film of orthorhombic Nb5B6(010) on monoclinic SrSiO3(100) by ML-r2SCAN+rVV10 (remark: this method failed a lab check) → interfacial work of separation 1.06 J/m2